Please note that all values here are machine-learned estimates of the indicated method's results, not actual calculations or measurements. Some random noise has been added.

We report the estimated r2SCAN work of separation (relaxed separated slabs minus the joined interface, per unit area, with the impurity on its preferred side) for the Cr(110)/ZrO$_{2}$(111) (baddeleyite type) junction incorporating N at 10.1 atoms per nm² (remark: not checked against measurements) as about 0.6 J/m2.
For the interface between CuZn(110) and N-terminated TaN(0001) (tungsten carbide type) containing 1.3e15 B atoms per square centimetre (remark: this method has passed no lab check, and failed one on pairs that react), the interfacial work of separation expected from estimated r2SCAN+rVV10 is 2.4 J/m2.
Applied to Pb(111) on berlinite-structured AlPO$_{4}$(10$\bar{1}$2) with 7.4e14 atoms/cm² of O between them (remark: not checked against measurements), estimated r2SCAN gives the work of separation (relaxed, with the impurity staying on whichever surface gives the lower energy) as 0.53 J/m2.
Note that the estimated r2SCAN relaxed separation work (lower of the values for leaving the impurity on the film or on the substrate) for Ir(111)/B-terminated aluminium diboride-structured VB$_{2}$(0001) with 5.6e14 C atoms per square centimetre between film and substrate (remark: not checked against measurements) is 2.20 J/m2.
The table lists the estimated r2SCAN+rVV10 impurity-modified work of separation for the TiN(001)/molybdenum disilicide-structured WSi$_{2}$(001) interface with O at 0.40 monolayer coverage (remark: this method has passed no lab check, and failed one on pairs that react) as about 1.9 J/m2.
The estimated r2SCAN data give the relaxed interfacial work of separation for Zn(0001) on W-terminated tungsten carbide-structured WC(0001) with an amount of F equivalent to 0.44 ML trapped beneath the film (remark: not checked against measurements) as 0.6 J/m2.
Estimated r2SCAN+rVV10 relaxed separation work for a film of Cr(110) on SiO$_{2}$(101) (α-cristobalite type) with 4.9 N atoms per square nanometre at the interface (remark: this method failed a lab check: a work of adhesion's change between two substrates): 0.51 J/m2.
If estimated r2SCAN+rVV10 is used for Re(0001) on wurtzite-structured ZnO(10$\bar{1}$0) with 9.9 atoms of F per square nanometre trapped beneath the film (remark: this method failed a lab check: a work of adhesion's change between two substrates), the resulting impurity-modified work of separation is 1.06 J/m2.
Estimated r2SCAN relaxed separation energy per unit area for the Sb(0001)/Si-terminated FeSi-structured CoSi(111) interface with F impurities at 7.5e14 cm⁻² (remark: not checked against measurements): 0.2 J/m2.
If estimated r2SCAN is used for the V(110)/rhombohedral perovskite-structured LaAlO$_{3}$(11$\bar{2}$0) interface with 8.7 atoms of N per square nanometre (remark: not checked against measurements), the resulting relaxed work of adhesion is 2.5 J/m2.
Based on estimated r2SCAN, the relaxed interfacial work of separation for Pt(001)/zircon-structured ZrSiO$_{4}$(100) with 1.2e15 atoms/cm² of Al between film and substrate (remark: not checked against measurements) is estimated at about 1.21 J/m2.
